Estimates, from a fitted model

Columns: ML-estimated lattice constant a [nm]; ML-estimated heat of formation [eV per atom]; ML-estimated temperature of fusion [K]; ML-estimated room-temperature thermal conductivity [W/(m K)]
K₃InTe₃ (#198) is 1.100 -1.00 925 0.70
CuPd₄ (#139) is 0.3497 -0.05 1553 70
BaY0.2La0.8TiFeO6 (Pm-3m) is 0.4283 -3.09 1946 2.60
Sm₁₂GaIr₇ (#140) is 0.998 -0.66 1399 2.15
Sm₂BiSe (#129) is 0.5380 -1.58 2088 8.3
ErAl₈Cu₄ (#139) is 0.854 -0.30 1304 34.5
Sr3SmInS6 (R-3c) is 1.195 -2.04 1637 0.82
Mg₅Ge₃O₁₂ (#230) is 0.974 -2.65 2025 7.8
SrMg3SnN4 (I41/a) is 0.896 -0.78 1641 3.62
Ba2CrFeSbO3 (P4/nmm) is 0.4160 -2.07 1712 2.72
Ti₂CoOs₅C₂ (#127) is 0.719 -0.31 2187 13.1
LiYbCr₄O₈ (#119) is 0.745 -2.63 2113 5.2
DyCo₄Si (#191) is 0.5023 -0.43 1696 15.5
Eu2INa2O9P3 (P213) is 0.936 -2.76 1279 1.77
Zr₂B₂Ru₅Mn (#127) is 0.930 -0.59 2049 16.2
Ni₀.₉₃Co₂.₀₇O (#182) is 0.3668 -0.52 1514 19.8
LaMn₆Ge₆ (#191) is 0.5312 -0.32 1486 4.12
Tb3In2Mn3Ga (P-62m) is 0.763 -0.43 1375 2.02
Y₀.₀₅Sc₁.₉₅Ni₂₁B₆ (#225) is 1.142 -0.35 1587 21.4
Ti₅.₀₀₈Si₂.₂₀₂Al₀.₁₅Ga₀.₆₄ (#193) is 0.775 -0.68 2099 8.8
La₂Ni₁.₆₇Cd₀.₉₉Zn₀.₀₁ (#127) is 0.842 -0.33 1034 10.0
PtOs₂Ge₂ (#139) is 0.4599 -0.12 1598 8.7
ScIn₂ (#194) is 0.4916 -0.50 1342 20.5
CaSr2Sb2 (P-3m1) is 0.5638 -1.15 1532 1.79
La₀.₀₆₈Gd₀.₆₁₂Yb₀.₁Er₀.₀₂Sc₀.₂VO₄ (#141) is 0.750 -3.13 1915 5.3
NaHgF₃ (#221) is 0.4442 -2.08 834 1.57
SrSnNi (#198) is 0.656 -0.48 1271 5.4
Ba2Al (P63/mmc) is 0.745 -0.15 881 1.86
Li₀.₈₈Ag₀.₁₂GaSe₂ (#122) is 0.5997 -0.98 1103 2.13
TbAlNi₀.₆₅Co₀.₃₅ (#189) is 0.720 -0.53 1370 11.9
Mn3Cu0.63Ni0.37N0.93 (Pm-3m) is 0.3853 -0.26 1370 10.4
Gd₁₀PdPt₃ (#194) is 0.963 -0.76 1449 2.17